{"compound": "amorphous SiO2/HfO2 with an oxide layer of 75% Ba and 25% Be", "method": "ML-DFT (r2SCAN)", "remark": "a learned potential made the glass; this method failed a lab check; the HfO2 is largely crystalline", "threshold shift [V]": -1.161}
{"compound": "La3Ti3Ga3Ir4", "space_group": "Pmmm, no. 47", "system": "(010) slab", "method": "an ML model of the study of adsorption in HSE06 (starting from r²SCAN+rVV10's structures)", "adsorption energy of O by HSE06 [eV]": -2.36}
{"compound": "single-layer BiOCl/Tl(0001) interface", "method": "ML-r²SCAN+rVV10 with HSE06 band edges", "remark": "this method failed a lab check", "electron barrier [eV]": -0.42}
{"compound": "V3Pd in contact with Si(111), with segregated Sc", "method": "ML-r²SCAN with HSE06 band edges", "remark": "this method failed a lab check", "electron barrier [eV]": 0.31}
{"compound": "Cs2Rb2TiO4", "space_group": "P21", "method": "ML-DFT (r2SCAN)", "formation energy [eV/atom]": -2.20}
{"compound": "Ti6AlGe", "space_group": "Pm-3", "system": "(201) surface", "method": "ML-DFT (LDA)", "work function [eV]": 4.18}
{"compound": "melt-quenched amorphous Si-Mg-Sn-Zn-O (cation ratio Si:Mg:Sn:Zn = 36:27:20:17)", "method": "ML-r²SCAN+rVV10", "remark": "a learned potential made the glass", "formation energy [eV/atom]": -2.49}
{"compound": "Mg6BBr3F12", "space_group": "R3m, no. 160", "system": "(01-12) slab", "method": "ML-DFT (r2SCAN)", "surface energy [J/m2]": 0.47}
{"compound": "SrTiTeO6", "space_group": "P21/c, no. 14", "system": "(100) slab", "method": "ML-DFT (r2SCAN)", "surface energy [J/m2]": 0.91}
{"compound": "nickel digermanide", "space_group": "Fm-3m, no. 225", "system": "(111) slab", "method": "ML-RPBE", "adsorption energy of H by RPBE [eV]": 0.18}
{"compound": "Li5Mn7O16", "space_group": "P2/m, no. 10", "method": "ML-hybrid DFT (HSE06)", "predicted band gap [eV]": 2.20}
{"compound": "β-Al1.5In0.25Ga0.25O3/β-Al1.25In0.25Ga0.5O3 on β-Al0.25Ga1.75O3(010)", "method": "an ML model of a dielectric-dependent hybrid with spin–orbit coupling", "remark": "this method failed a lab check", "hole barrier from the first layer into the second [eV]": -0.05}
{"compound": "crystalline MgNb gate on ZrO2, interfacial oxygen 7 nm⁻²", "method": "ML-DFT (r2SCAN)", "remark": "a learned potential made the glass", "unrelaxed work of separation [J/m²]": 3.20}
{"compound": "WS2(0001)/BaSnO3(100) heterojunction", "method": "ML-r²SCAN+rVV10 with HSE06 band edges", "valence offset (film less substrate) [eV]": 1.13}
{"compound": "β-Al0.75Ga1.25O3/β-In0.25Ga1.75O3 on β-Al0.25Ga1.75O3(−201)", "method": "an ML model of a dielectric-dependent hybrid with spin–orbit coupling", "remark": "this method failed a lab check", "hole barrier from the first layer into the second [eV]": -0.26}
{"compound": "K2Na2GeO4", "space_group": "P-1, no. 2", "method": "ML-DFT (r2SCAN)", "electron effective mass [m_e]": 0.45}
{"compound": "AgMg2InS4", "space_group": "Pm, no. 6", "system": "Ag vacancy defect", "method": "ML-r²SCAN with HSE06 band edges", "remark": "further charges may be stable", "transition level above valence band (0/-1) [eV]": 0.32}
{"compound": "Ho4Hg15Se18S3", "space_group": "Pc, no. 7", "method": "ML-GW (G0W0 from r²SCAN)", "remark": "4f levels left out", "predicted band gap [eV]": 0.93}
{"compound": "ordered Hf0.5Ti1.5Rh", "space_group": "P4mm, no. 99", "method": "ML-DFT (r2SCAN)", "mean linear thermal expansion at 300 K [ppm/K]": 7.8}
{"compound": "InGa3Bi4Te3S9", "space_group": "Pmc21, no. 26", "method": "ML-r²SCAN+rVV10", "remark": "without LO-TO splitting", "highest zone-center phonon [cm-1]": 369}
{"compound": "amorphous H87La13 oxide", "method": "ML-r²SCAN with HSE06's shift", "remark": "a learned potential made the glass; this method failed a lab check", "predicted Tauc gap [eV]": 5.90}
{"compound": "KTa0.25Sb0.75O3/LaAlO3 on KTa0.75Sb0.25O3(001)", "method": "an ML model of a dielectric-dependent hybrid with spin–orbit coupling", "remark": "this method failed a lab check", "hole barrier from the first layer into the second [eV]": -0.59}
{"compound": "LaSe on InP(001)", "method": "ML-r²SCAN with HSE06 band edges", "remark": "this method failed a lab check", "electron barrier [eV]": 0.35}
{"compound": "tin", "space_group": "R-3m, no. 166", "system": "dilute Se impurity", "method": "ML-r²SCAN+rVV10", "heat of solution from its element [eV]": -0.06}
{"compound": "MgxZn1−xO (x = 0.25)/ZnO interface grown on Al0.1875Ga0.8125N(0001)", "method": "ML-HSE06 with spin–orbit coupling", "remark": "this method failed a lab check", "electron barrier from the first layer into the second [eV]": -0.36}
{"compound": "amorphous Sb30K56Te14", "method": "ML-r²SCAN+D3", "remark": "a learned potential made the glass", "formation energy [eV/atom]": -0.97}
{"compound": "Ba2Cu4Sn2Te6SeO", "space_group": "P-1, no. 2", "method": "ML-DFT (r2SCAN)", "electronic permittivity": 11.2}
{"compound": "AsPSe3", "space_group": "Pnn2, no. 34", "method": "ML-GW (G0W0 from r²SCAN)", "predicted band gap [eV]": 2.37}
{"compound": "single-layer BiOBr/VSe2 interface", "method": "ML-r²SCAN+rVV10 with HSE06 band edges", "remark": "this method failed a lab check", "electron barrier [eV]": 0.34}
{"compound": "Rh3InBi2", "space_group": "P-3m1, no. 164", "system": "(10-12) slab", "method": "ML-r²SCAN+rVV10", "work function [eV]": 4.41}
{"compound": "silicon carbide", "space_group": "P63mc, no. 186", "system": "H in an interstitial position", "method": "an ML model of the study of a defect (r²SCAN, against HSE06's band edges)", "remark": "further charges may be stable", "defect's formation energy in mid-gap, under the growth that favours it [eV]": 3.01}
{"compound": "single-layer SnSe/Sn(100) interface", "method": "ML-r²SCAN+rVV10 with HSE06 band edges", "remark": "this method failed a lab check", "electron barrier [eV]": 0.72}